Calculated results with some random noise added

Crystal  Symmetry  System  Theory  Remark  Result
C  Fd-3m  S on C's site  approximate HSE06  -  transition level above valence band (0/-1) 5.1 eV
β-Si3N4  P63/m  Hf on Si's site next to Hf on Si's site  approximate HSE06  -  binding energy (positive if they attract) (between neutral defects) 0.21 eV
α-aluminium oxide  R-3c, #167  Ge-C pair (Ge<sub>Al</sub>–C<sub>Al</sub>)  approximate HSE06  C_Al–Ge_Al(-4) can rearrange into a lower defect; C_Al–Ge_Al(-4) has rearranged away from the named sites; the host may rearrange around C_Al–Ge_Al(-4); C_Al–Ge_Al(-4) may not be converged; C_Al–Ge_Al(-6) has rearranged away from the named sites; some electrons of C_Al–Ge_Al(-6) may be the host's own; C_Al–Ge_Al(-6) may not be converged  transition level above valence band (-4/-6) 7.59 eV
α-quartz silicon dioxide  P3<sub>2</sub>21, #154  S-Ge pair (S<sub>O</sub>–Ge<sub>Si</sub>)  approximate HSE06  the host may rearrange around Ge_Si–S_O(-2)  binding energy (positive if they attract) (Ge_Si(-1) + S_O(0) + e⁻ → Ge_Si–S_O(-2)) 1.94 eV
diamond-cubic germanium  Fd-3m, #227  As-vacancy complex (V<sub>Ge</sub>–As<sub>Ge</sub>)  approximate HSE06  -  binding energy (positive if they attract) (between neutral defects) 1.66 eV
bixbyite indium sesquioxide  Ia-3, #206  vacancy-N pair (V<sub>In</sub>–N<sub>O</sub>)  approximate HSE06  -  binding energy (positive if they attract) (N_O(+4) + v_In(0) → N_O–v_In(+4)) 4.9 eV
4H-silicon carbide  -  vacancy-F pair (V<sub>Si</sub>–F<sub>C</sub>)  approximate HSE06  v_Si can rearrange into a lower defect  binding energy (positive if they attract) (F_C(0) + v_Si(-3) → F_C–v_Si(-3)) 4.49 eV
zincblende gallium(III) arsenide  -  Li-Si pair (Li<sub>i</sub>–Si<sub>As</sub>)  approximate HSE06  -  binding energy (positive if they attract) (between neutral defects) 1.72 eV
wurtzite aluminum nitride  P6<sub>3</sub>mc, #186  N-H pair (N<sub>i</sub>–H<sub>i</sub>)  approximate HSE06  H_i–N_i(-4) may not be converged  binding energy (positive if they attract) (H_i(-1) + N_i(-3) → H_i–N_i(-4)) -0.78 eV
baddeleyite (zirconium oxide)  -  Si-Ge pair (Si<sub>Zr</sub>–Ge<sub>Zr</sub>)  approximate HSE06  -  transition level above valence band (+1/0) 1.06 eV
hexagonal lanthanum(III) oxide  P-3m1, #164  Ca diffusing interstitially, doubly positive  approximate r2SCAN  -  migration barrier (within the (0 0 1) plane) 1.34 eV
wurtzite beryllia  P6<sub>3</sub>mc, #186  N–vacancy pair moving on the O sublattice, singly positive  approximate HSE06  -  migration barrier (within the (0 0 1) plane) 2.28 eV
sphalerite-type cadmium telluride  -  Na-Ag pair (Na<sub>Cd</sub>–Ag<sub>Cd</sub>)  approximate HSE06  -  binding energy (positive if they attract) (between neutral defects) 0.49 eV
rutile germanium oxide  P4<sub>2</sub>/mnm, #136  H diffusing interstitially, singly positive  approximate HSE06  -  migration barrier (along [0 0 1]) 0.58 eV
silicon-I  -  C-Ga pair (C<sub>i</sub>–Ga<sub>Si</sub>)  approximate HSE06  -  transition level above valence band (0/-1) 0.58 eV
beta-gallia  C2/m, #12  Si-Li pair (Si<sub>Ga</sub>–Li<sub>Ga</sub>)  approximate HSE06  -  binding energy (positive if they attract) (between neutral defects) 3.94 eV
HfSiO4  I41/amd  Si on Hf's site next to a vacancy of Hf  approximate HSE06  the host may rearrange around Si_Hf–v_Hf(+1)  transition level below conduction band (+1/0) 6.72 eV
2H-tungsten disulphide  -  H-Re pair (H<sub>i</sub>–Re<sub>W</sub>)  approximate HSE06  -  transition level above valence band (+2/0) -0.05 eV
hexagonal gallium(III) nitride  -  H-P pair (H<sub>i</sub>–P<sub>N</sub>)  approximate HSE06  -  binding energy (positive if they attract) (Fermi level at mid-gap) -0.05 eV
rhombohedral yttrium oxyfluoride  R-3m, #166  Ni diffusing interstitially, net charge 0  approximate r2SCAN  -  migration barrier (within the (0 0 1) plane) 0.78 eV
Sc2O3  Ia-3  W migration by the interstitial mechanism, bixbyite, charge +2, unpaired electrons: 2  approximate r2SCAN  -  migration barrier (in all three dimensions) 2.97 eV
monoclinic hafnium dioxide  -  Mg-La pair (Mg<sub>Hf</sub>–La<sub>Hf</sub>)  approximate HSE06  the host may rearrange around La_Hf–Mg_Hf(+2); the host may rearrange around La_Hf(+2); the host may rearrange around Mg_Hf(+2)  binding energy (positive if they attract) (Fermi level at the host's own trapped hole's level) 0.09 eV
anatase (titania)  -  Y-Y pair (Y<sub>Ti</sub>–Y<sub>Ti</sub>)  approximate HSE06  -  binding energy (positive if they attract) (Y_Ti(-1) + Y_Ti(0) → Y_Ti–Y_Ti(-1)) 0.02 eV
h-boron nitride  P6<sub>3</sub>/mmc, #194  H-N pair (H<sub>i</sub>–N<sub>B</sub>)  approximate HSE06  -  binding energy (positive if they attract) (between neutral defects) 2.73 eV